Learned estimates of DFT results for known or invented materials:

Task: estimate the ML-r2SCAN meta-GGA result for monoclinic double perovskite strontium yttrium niobate.
Answer: static dielectric constant 31.4

Q: What does ML-r²SCANh give for GeC (space group P6222)?
A: The static dielectric constant is 13.1.

Task: estimate the ML-r2SCAN meta-GGA result for monoclinic PrBiHf₂O₇ (space group Cc).
Answer: static dielectric constant 47.8

Q: What does ML-r²SCAN and HSE06 give for orthorhombic Al₄SnS₇ (space group Pmn2₁)?
A: The static dielectric constant is 9.4.

Task: estimate the ML-r²SCAN+U and HSE06 result for orthorhombic Sr₄Fe₄Cu₃Si₄O₁₉ (space group Cmce).
Answer: static dielectric constant 11.3

Task: estimate the ML-r2SCAN meta-GGA result for Ca3Pa2O2(PO4)4 (space group P-1).
Answer: static dielectric constant 10.7

Q: What does ML-r²SCAN+rVV10, with HSE06's ε∞ give for tetragonal RbSc₃O₅ (space group P4/mmm)?
A: The static dielectric constant is 15.5.

Task: estimate the ML-r2SCAN meta-GGA result for tetragonal LaScO₃ (lanthanum scandate) (space group P4₂mc).
Answer: static dielectric constant 31.0

Task: estimate the ML-r²SCAN and HSE06 result for Ba3Gd2Cu2PtO10 (space group C2/m).
Answer: static dielectric constant 15.4

Task: estimate the ML-r²SCAN+U, with HSE06's ε∞ result for tetragonal RbBa₂VO₅ (space group I4/mcm).
Answer: static dielectric constant 16.9

Task: estimate the ML-r2SCAN meta-GGA result for MgO2 (space group C2/c).
Answer: static dielectric constant 6.47

Task: estimate the ML-r2SCAN meta-GGA result for orthorhombic CaCd₄GeO₇ (space group Imm2).
Answer: static dielectric constant 11.0

Q: What does ML-r²SCAN and r²SCAN+rVV10 give for rhombohedral Pb₇BeSn₂₄Te₃₂ (space group R3m)?
A: The static dielectric constant is 136.

Q: What does ML-r2SCAN meta-GGA give for Ni5Al6O14 (space group Pmma)?
A: The static dielectric constant is 9.5.

Task: estimate the ML-r²SCAN and r²SCAN+rVV10 result for orthorhombic BaCa₂Te₃ (space group Immm).
Answer: static dielectric constant 12.0

Q: What does ML-HSE06 hybrid DFT give for Cu2Ti3Ta2O12 (space group C2)?
A: The static dielectric constant is 20.3.

Q: What does ML-r²SCANh give for tetragonal HgBeS₂ (space group I-42d)?
A: The static dielectric constant is 13.5.

Task: estimate the ML-r2SCAN meta-GGA result for Rb6Ba3SrCr3F26 (space group I4/mmm).
Answer: static dielectric constant 8.4

Task: estimate the ML-r²SCAN and HSE06 result for trigonal NaLiNb₂O₄ (space group P-3m1).
Answer: static dielectric constant 12.4

Task: estimate the ML-r²SCAN0 result for triclinic Sr₃Hf₂O₇ (space group P1).
Answer: static dielectric constant 22.0

Task: estimate the ML-r2SCAN meta-GGA result for rhombohedral RbAuF₆ (space group R-3).
Answer: static dielectric constant 4.68

Q: What does ML-r2SCAN meta-GGA give for triclinic TeSO₆ (space group P-1)?
A: The static dielectric constant is 13.7.

Task: estimate the ML-r²SCAN and HSE06 result for triclinic Li₈TaO₆ (space group P-1).
Answer: static dielectric constant 12.4

Q: What does ML-r2SCAN meta-GGA give for hexagonal ScCuO₂ (space group P6₃/mmc)?
A: The static dielectric constant is 12.4.